The (10-10) surface of VS [P63/mmc] (from the bulk band edges) was studied in ML-r²SCAN, where its ionization potential (IP) equals 5.20 eV.
a NiBiAgF6(0001) slab [No. 163] (from the bulk band edges) was studied in ML-r²SCAN+U, where its ionization potential (IP) equals 6.17 eV.
Within ML-r²SCAN+rVV10, the (100) surface of BaMnAsF [P4/nmm] (from the bulk band edges) is found to have an ionization potential (IP) of 3.47 eV.
Within ML-HSE, a BeMg2O3(100) slab [No. 44] (from the bulk band edges) is found to have an ionization potential (IP) of 6.42 eV.
a Sr3GeO(010) slab [No. 36] (from the bulk band edges) was studied in ML-r²SCAN+rVV10, where its ionization potential (IP) equals 2.32 eV.
a LuNdBa2O6(1-11) slab [No. 2] (from the bulk band edges) was studied in ML-r²SCAN+U (remark: 4f levels left out), where its ionization potential (IP) equals 5.19 eV.
a SnCaSr2BaSeS4(1-20) slab [No. 2] (from the bulk band edges) was studied in ML-HSE, where its ionization potential (IP) equals 4.25 eV.
Within ML-HSE, a BaSr2SbN(001) slab [No. 123] (from the bulk band edges) is found to have an ionization potential (IP) of 2.07 eV.
a Sn6Fe4Mn5O25(0001) slab [No. 162] (from the bulk band edges) was studied in ML-r²SCAN, where its ionization potential (IP) equals 5.63 eV.
a FeCsI3(10-10) slab [No. 194] (from the bulk band edges) was studied in ML-HSE, where its ionization potential (IP) equals 5.34 eV.
Within ML-r²SCAN+rVV10, a C8HN4O2Cs(001) slab [No. 14] (from the bulk band edges) is found to have an ionization potential (IP) of 6.12 eV.
Within ML-HSE, a lithium aluminum selenide(100) slab [No. 122] (from the bulk band edges) is found to have an ionization potential (IP) of 7.45 eV.
an InKO2(11-20) slab [No. 194] (from the bulk band edges) was studied in ML-HSE, where its ionization potential (IP) equals 5.38 eV.
a half-Heusler PtDySb(100) slab (from the bulk band edges) was studied in ML-r²SCAN (remark: 4f levels left out), where its ionization potential (IP) equals 3.88 eV.
a La2SF4(01-12) slab [No. 166] (from the bulk band edges) was studied in ML-HSE, where its ionization potential (IP) equals 6.34 eV.
Within ML-r²SCAN, a Zn3LuP3(11-20) slab [No. 194] (from the bulk band edges) is found to have an ionization potential (IP) of 4.46 eV.
a RbCl·2H2O(001) slab [No. 14] (from the bulk band edges) was studied in ML-HSE, where its ionization potential (IP) equals 7.52 eV.
a Ti3Nd2O9(0001) slab [No. 165] (from the bulk band edges) was studied in ML-r²SCAN (remark: 4f levels left out), where its ionization potential (IP) equals 6.19 eV.
Within ML-HSE, a SrMgO4(011) slab [No. 44] (from the bulk band edges) is found to have an ionization potential (IP) of 5.21 eV.
Within ML-HSE, a Ta6Mn3O11(0001) slab [No. 164] (from the bulk band edges) is found to have an ionization potential (IP) of 4.04 eV.
a SnSi2O6(22-1) slab [No. 15] (from the bulk band edges) was studied in ML-r²SCAN, where its ionization potential (IP) equals 8.63 eV.
Within ML-HSE, a BaGe2O4(010) slab [No. 11] (from the bulk band edges) is found to have an ionization potential (IP) of 5.46 eV.
Within ML-HSE, the (112) surface of Ru2Si3 [P-4c2] (from the bulk band edges) is found to have an ionization potential (IP) of 4.80 eV.
a FeBi12O20(11-1) slab [No. 14] (from the bulk band edges) was studied in ML-r²SCAN+U, where its ionization potential (IP) equals 4.99 eV.